Neural-network predictions for real and hypothetical materials (not calculations).

We ran ML-r2SCAN+U on CuMnRbO₄F₂ (space group P2₁/m, monoclinic) and found that its estimated Eg (direct) is 1.14 eV.
When AuHg2InSe4 (space group I-42m) is calculated with ML-HSE06, the mass density is 7.37 g/cm3.